## rhombohedral ZnBi2SnO6 [No. 146]
ML-r2SCAN results
first-order pressure coefficient of the electronic gap: -4 meV/GPa

## triclinic Pb4O2(SeO4)(OH)2 [No. 2]
ML-r2SCAN+rVV10 results
first-order pressure coefficient of the electronic gap: -74 meV/GPa

## Sr3CoYO6 [R-3c]
ML-r2SCAN+U results
first-order pressure coefficient of the electronic gap: 10 meV/GPa

## monoclinic TlCu(SO4)(OH) [No. 11]
ML-r2SCAN+rVV10 results
first-order pressure coefficient of the electronic gap: -20 meV/GPa

## orthorhombic RaRu2La5F22 [No. 69]
ML-r2SCAN results
first-order pressure coefficient of the electronic gap: -4 meV/GPa

## SrMgMo2O8 [P-3m1]
ML-r2SCAN results
first-order pressure coefficient of the electronic gap: 4 meV/GPa

## Ca4Sb2Te [Fd-3m]
ML-r2SCAN+rVV10 results
first-order pressure coefficient of the electronic gap: -36 meV/GPa

## K4AlAgB2O7 [P63/mmc]
ML-r2SCAN results
first-order pressure coefficient of the electronic gap: 39 meV/GPa

## Zr3PtPb3F22 [P21/c]
ML-r2SCAN+rVV10 results
first-order pressure coefficient of the electronic gap: -2 meV/GPa

## triclinic Sr2Ca4Zn3Sb3As3 [No. 2]
ML-r2SCAN+rVV10 results
first-order pressure coefficient of the electronic gap: -23 meV/GPa

## rhombohedral Sn3W(TaO4)6 [No. 146]
ML-r2SCAN results
first-order pressure coefficient of the electronic gap: 39 meV/GPa

## cubic Mg3AsN [No. 221]
ML-r2SCAN results
first-order pressure coefficient of the electronic gap: 11 meV/GPa

## BaCaMnO3 [Cmcm]
ML-r2SCAN+rVV10 results
first-order pressure coefficient of the electronic gap: -10 meV/GPa

## monoclinic AgBO2 [No. 14]
ML-r2SCAN results
first-order pressure coefficient of the electronic gap: 24 meV/GPa

## trigonal Sr13Ce2Te3S14 [No. 164]
ML-r2SCAN+rVV10 results
first-order pressure coefficient of the electronic gap: 2 meV/GPa

## tetragonal SrMnWO6 [No. 111]
ML-r2SCAN+U results
first-order pressure coefficient of the electronic gap: 32 meV/GPa

## rhombohedral LaSi2GeBiTe8 [No. 160]
ML-r2SCAN+rVV10 results
first-order pressure coefficient of the electronic gap: -125 meV/GPa

## hexagonal CaH6F18 [No. 194]
ML-r2SCAN results
first-order pressure coefficient of the electronic gap: 0 meV/GPa

## monoclinic Li2Ni3AlO6 [No. 5]
ML-r2SCAN+U results
first-order pressure coefficient of the electronic gap: -7 meV/GPa

## monoclinic CaP3 [No. 12]
ML-r2SCAN results
first-order pressure coefficient of the electronic gap: -44 meV/GPa

## monoclinic Ba2Bi2O5 [No. 14]
ML-r2SCAN results
first-order pressure coefficient of the electronic gap: -37 meV/GPa

## trigonal Bi4MgSe7 [No. 164]
ML-r2SCAN+rVV10 results
first-order pressure coefficient of the electronic gap: -130 meV/GPa

## tetragonal Zn7Ag4Pt3F22 [No. 115]
ML-r2SCAN results
first-order pressure coefficient of the electronic gap: 2 meV/GPa